Values estimated by a neural network for known or invented materials (not simulated directly):

At the ML model of a dielectric-dependent hybrid + SOC level, Ca0.5Pb0.5SnO3/LaYO3 on KTaO3(001) (remark: this method failed a lab check) shows a conduction band offset of LaYO3 with respect to Ca0.5Pb0.5SnO3 of 2.84 eV.

According to an ML model of a dielectric-dependent hybrid + SOC, the interface of SrxPb1−xHfO3 (x = 0.5) with SrHfO3, (001) orientation, at the in-plane lattice constant of NdScO3 (remark: this method failed a lab check) has a conduction band offset of SrHfO3 with respect to Sr0.5Pb0.5HfO3 of 0.99 eV.

At the ML model of a dielectric-dependent hybrid + SOC level, the interface of La0.5Bi0.5Al0.75Sc0.25O3 with PbTiO3, (001) orientation, at the in-plane lattice constant of SrTiO3 (remark: this method failed a lab check) shows a conduction band offset of PbTiO3 with respect to La0.5Bi0.5Al0.75Sc0.25O3 of -1.01 eV.

According to an ML model of a dielectric-dependent hybrid + SOC, the interface of YxBi1−xLuO3 (x = 0.5) with KNbO3, (001) orientation, at the in-plane lattice constant of SrZr0.75Sn0.25O3 (remark: this method failed a lab check) has a conduction band offset of KNbO3 with respect to Y0.5Bi0.5LuO3 of -2.09 eV.

At the ML model of a dielectric-dependent hybrid + SOC level, β-Al0.75In0.5Ga0.75O3/β-Al1.25In0.25Ga0.5O3 on β-In2O3(−201) (remark: this method failed a lab check) shows a conduction band offset of β-Al1.25In0.25Ga0.5O3 with respect to β-Al0.75In0.5Ga0.75O3 of 0.30 eV.

According to an ML model of a dielectric-dependent hybrid + SOC, BiGaO3/PbHf0.5Ti0.5O3 on K0.5Na0.5Nb0.5Sb0.5O3(001) (remark: this method failed a lab check) has a conduction band offset of PbHf0.5Ti0.5O3 with respect to BiGaO3 of 0.13 eV.

At the ML model of a dielectric-dependent hybrid + SOC level, the interface of β-(AlxGa1−x)2O3 (x = 0.625) with β-(AlxGa1−x)2O3 (x = 0.375), (010) orientation, at the in-plane lattice constant of β-Al0.75In0.5Ga0.75O3 (remark: this method failed a lab check) shows a conduction band offset of β-Al0.75Ga1.25O3 with respect to β-Al1.25Ga0.75O3 of -0.49 eV.

According to an ML model of a dielectric-dependent hybrid + SOC, the interface of LaScO3 with BaxSr1−xTiO3 (x = 0.5), (001) orientation, at the in-plane lattice constant of LSAT (remark: this method failed a lab check) has a conduction band offset of Ba0.5Sr0.5TiO3 with respect to LaScO3 of -2.73 eV.

According to an ML model of a dielectric-dependent hybrid + SOC, the interface of KTaxNb1−xO3 (x = 0.25) with KxAg1−xNbO3 (x = 0.5), (001) orientation, at the in-plane lattice constant of SrTiO3 (remark: this method failed a lab check) has a conduction band offset of K0.5Ag0.5NbO3 with respect to KTa0.25Nb0.75O3 of 0.02 eV.

According to an ML model of a dielectric-dependent hybrid + SOC, the interface of KTaO3 with PbSnO3, (001) orientation, at the in-plane lattice constant of BiLuO3 (remark: this method failed a lab check) has a conduction band offset of PbSnO3 with respect to KTaO3 of -0.18 eV.

At the ML model of a dielectric-dependent hybrid + SOC level, the interface of PbZrxSn1−xO3 (x = 0.75) with YLuO3, (001) orientation, at the in-plane lattice constant of KTa0.25Nb0.75O3 (remark: this method failed a lab check) shows a conduction band offset of YLuO3 with respect to PbZr0.75Sn0.25O3 of 3.19 eV.

At the ML model of a dielectric-dependent hybrid + SOC level, the interface of β-Al1.5In0.25Ga0.25O3 with β-AlInxGa1−xO3 (x = 0.25), (010) orientation, at the in-plane lattice constant of β-Al0.75Ga1.25O3 (remark: this method failed a lab check) shows a conduction band offset of β-AlIn0.25Ga0.75O3 with respect to β-Al1.5In0.25Ga0.25O3 of -0.37 eV.

According to an ML model of a dielectric-dependent hybrid + SOC, the interface of Y0.5Bi0.5Al0.5Lu0.5O3 with KSbO3, (001) orientation, at the in-plane lattice constant of CaTiO3 (remark: this method failed a lab check) has a conduction band offset of KSbO3 with respect to Y0.5Bi0.5Al0.5Lu0.5O3 of -3.43 eV.

At the ML model of a dielectric-dependent hybrid + SOC level, β-Al0.5In0.5GaO3/β-AlGaO3 on β-Ga2O3(−201) (remark: this method failed a lab check) shows a conduction band offset of β-AlGaO3 with respect to β-Al0.5In0.5GaO3 of 0.73 eV.

According to an ML model of a dielectric-dependent hybrid + SOC, the interface of β-(AlxIn1−x)2O3 (x = 0.75) with β-Al0.5In0.25Ga1.25O3, (001) orientation, at the in-plane lattice constant of β-Al1.5In0.25Ga0.25O3 (remark: this method failed a lab check) has a conduction band offset of β-Al0.5In0.25Ga1.25O3 with respect to β-Al1.5In0.5O3 of -0.59 eV.

At the ML model of a dielectric-dependent hybrid + SOC level, the interface of K0.5Na0.5Ta0.5Sb0.5O3 with SrZrxHf1−xO3 (x = 0.75), (001) orientation, at the in-plane lattice constant of Ca0.5Pb0.5Zr0.5Sn0.5O3 (remark: this method failed a lab check) shows a conduction band offset of SrZr0.75Hf0.25O3 with respect to K0.5Na0.5Ta0.5Sb0.5O3 of 1.14 eV.

According to an ML model of a dielectric-dependent hybrid + SOC, the interface of β-Al0.25In0.25Ga1.5O3 with β-(AlxGa1−x)2O3 (x = 0.625), (−201) orientation, at the in-plane lattice constant of β-Ga2O3 (remark: this method failed a lab check) has a conduction band offset of β-Al1.25Ga0.75O3 with respect to β-Al0.25In0.25Ga1.5O3 of 0.90 eV.

According to an ML model of a dielectric-dependent hybrid + SOC, KTaO3/AgNbO3 on La0.5Y0.5ScO3(001) (remark: this method failed a lab check) has a conduction band offset of AgNbO3 with respect to KTaO3 of -0.63 eV.

At the ML model of a dielectric-dependent hybrid + SOC level, the interface of KTaO3 with YxBi1−xScO3 (x = 0.5), (001) orientation, at the in-plane lattice constant of PbSnO3 (remark: this method failed a lab check) shows a conduction band offset of Y0.5Bi0.5ScO3 with respect to KTaO3 of 1.14 eV.

At the ML model of a dielectric-dependent hybrid + SOC level, the interface of BaHfxTi1−xO3 (x = 0.5) with SrZrxHf1−xO3 (x = 0.75), (001) orientation, at the in-plane lattice constant of Ba0.5Sr0.5ZrO3 (remark: this method failed a lab check) shows a conduction band offset of SrZr0.75Hf0.25O3 with respect to BaHf0.5Ti0.5O3 of 1.39 eV.

At the ML model of a dielectric-dependent hybrid + SOC level, the interface of KTaxNb1−xO3 (x = 0.25) with KNbO3, (001) orientation, at the in-plane lattice constant of SrZrO3 (remark: this method failed a lab check) shows a conduction band offset of KNbO3 with respect to KTa0.25Nb0.75O3 of -0.11 eV.

At the ML model of a dielectric-dependent hybrid + SOC level, Sr0.5Ca0.5SnO3/K0.5Ag0.5NbO3 on KTaO3(001) (remark: this method failed a lab check) shows a conduction band offset of K0.5Ag0.5NbO3 with respect to Sr0.5Ca0.5SnO3 of -0.98 eV.

At the ML model of a dielectric-dependent hybrid + SOC level, the interface of BaxPb1−xSnO3 (x = 0.5) with BaSnO3, (001) orientation, at the in-plane lattice constant of PbHfO3 (remark: this method failed a lab check) shows a conduction band offset of BaSnO3 with respect to Ba0.5Pb0.5SnO3 of -0.32 eV.

According to an ML model of a dielectric-dependent hybrid + SOC, the interface of SrSnxTi1−xO3 (x = 0.5) with KxNa1−xTaO3 (x = 0.5), (001) orientation, at the in-plane lattice constant of CaTiO3 (remark: this method failed a lab check) has a conduction band offset of K0.5Na0.5TaO3 with respect to SrSn0.5Ti0.5O3 of -1.28 eV.